Surrogate-model predictions

| crystal | symmetry | case | theory | remark | result |
|---|---|---|---|---|---|
| wurtzite zinc oxide | - | defect pair of an indium substitutional on zinc and a carbon substitutional on oxygen | ML-predicted HSE06 | shallow levels aren't counted | (3+/5+) level relative to the valence band maximum 0.04 eV |
| bixbyite indium(III) oxide | - | defect pair of a zinc substitutional on indium and a calcium substitutional on indium | surrogate HSE06 | shallow levels aren't counted | (2-/-) level relative to the valence band maximum 1.5 eV |
| rhombohedral LAO | No. 167 | defect pair of a tungsten substitutional on aluminum and a fluorine substitutional on oxygen | surrogate HSE06 | shallow levels aren't counted | (0/+) level relative to the valence band maximum 4.74 eV |
| ceria (cerium dioxide) | - | defect pair of a gallium substitutional on cerium and an arsenic substitutional on oxygen | surrogate HSE06 | shallow levels aren't counted | (0/2+) level relative to the valence band maximum 2.1 eV |
| 4H-silicon carbide | - | defect pair of a boron substitutional on carbon and a gold substitutional on carbon | ML-HSE06 | shallow levels aren't counted | (+/2+) level relative to the valence band maximum 0.09 eV |
| α-aluminum oxide | No. 167 | defect pair of a zinc substitutional on aluminum and a lithium substitutional on aluminum | estimated HSE06 | shallow levels aren't counted | (0/+) level relative to the valence band maximum 0.69 eV |
| α-quartz germania | No. 152 | defect pair of an indium substitutional on germanium and an indium substitutional on germanium | ML-estimated HSE06 | shallow levels aren't counted | (2-/-) level relative to the valence band maximum 2.65 eV |
| zinc-blende CdTe | F-43m | Br on Te's site next to Y on Cd's site | ML-estimated HSE06 | shallow levels aren't counted | (0/2+) level relative to the valence band maximum 1.36 eV |
| wurtzite beryllium oxide | - | defect pair of a calcium substitutional on beryllium and a boron substitutional on beryllium | ML-predicted HSE06 | shallow levels aren't counted | (3-/-) level relative to the valence band maximum 8.2 eV |
| zinc blende gallium arsenide | - | defect pair of interstitial nickel and a beryllium substitutional on gallium | ML-HSE06 | shallow levels aren't counted | (-/0) level relative to the valence band maximum 0.55 eV |
| cubic zinc telluride | - | defect pair of interstitial chlorine and a silicon substitutional on zinc | surrogate HSE06 | shallow levels aren't counted | (-/+) level relative to the valence band maximum 1.51 eV |
| monoclinic hafnia | No. 14 | defect pair of interstitial nitrogen and a selenium substitutional on oxygen | surrogate HSE06 | shallow levels aren't counted | (5+/6+) level relative to the valence band maximum 0.6 eV |
| cassiterite (tin dioxide) | - | defect pair of a tin self-interstitial and interstitial manganese | ML-HSE06 | shallow levels aren't counted | (4+/6+) level relative to the valence band maximum 1.05 eV |
| anatase (titanium dioxide) | - | defect pair of interstitial nitrogen and interstitial copper | ML-predicted HSE06 | shallow levels aren't counted | (2+/3+) level relative to the valence band maximum 1.99 eV |
| diamond cubic Si | Fd-3m | Ag on Si's site next to Al on Si's site | ML-predicted HSE06 | shallow levels aren't counted | (0/+) level relative to the valence band maximum 0.11 eV |
| cubic Sc2O3 | Ia-3 | Cl on O's site next to interstitial vanadium (V, which isn't a vacancy) | ML-predicted HSE06 | shallow levels aren't counted | (+/2+) level relative to the valence band maximum 4.26 eV |
| HfSiO4 | I41/amd | Ge on Hf's site next to interstitial Na | estimated HSE06 | shallow levels aren't counted | (-/+) level relative to the valence band maximum 4.34 eV |
| monoclinic zirconium dioxide | - | defect pair of interstitial copper and a germanium substitutional on zirconium | estimated HSE06 | shallow levels aren't counted | (+/2+) level relative to the valence band maximum 2.44 eV |
| monoclinic gallium(III) oxide | - | defect pair of interstitial lithium and a molybdenum substitutional on gallium | ML-estimated HSE06 | shallow levels aren't counted | (3+/4+) level relative to the valence band maximum 1.05 eV |
| wurtzite GaN | P63mc | Al on Ga's site next to Ba on Ga's site | ML-predicted HSE06 | shallow levels aren't counted | (-/0) level relative to the valence band maximum 1.05 eV |
| copper(I) oxide (Cu2O) | No. 224 | defect pair of an yttrium substitutional on copper and a tin substitutional on copper | ML-predicted HSE06 | shallow levels aren't counted | (0/+) level relative to the valence band maximum 1.54 eV |
| zinc blende boron nitride | - | defect pair of the boron vacancy and a tungsten substitutional on boron | ML-estimated HSE06 | shallow levels aren't counted | (2-/-) level relative to the valence band maximum 4.07 eV |
| cubic Y2O3 | Ia-3 | Na on Y's site next to Si on Y's site | ML-predicted HSE06 | shallow levels aren't counted | (0/+) level relative to the valence band maximum 1.07 eV |
| α-quartz silica | - | defect pair of an oxygen self-interstitial and a scandium substitutional on silicon | ML-estimated HSE06 | shallow levels aren't counted | (3-/2-) level relative to the valence band maximum 5.1 eV |